Values estimated by a neural network for known or invented materials (not simulated directly):

Within ML-r²SCAN, Ba4Ir2O9 (space group P-3m1, trigonal) (remark: without LO-TO splitting) is found to have a highest phonon wavenumber at q = 0 (without LO–TO splitting) of 729 cm-1. an InP(110)/Ti2AlN(10-10) stack was studied in ML-r2SCAN+rVV10 (remark: this method failed a lab check), where its ideal work of separation equals 1.23 J m⁻². a La2SiO5(010)/AlGa3N4(010) [wurtzite (11-20)] stack was studied in ML-r2SCAN+rVV10 (remark: this method failed a lab check), where its ideal work of separation equals 1.30 J m⁻². Tl4Ta2Se11 (space group P-1, triclinic) was studied in ML-HSE, where its optical permittivity ε_opt equals 8.2.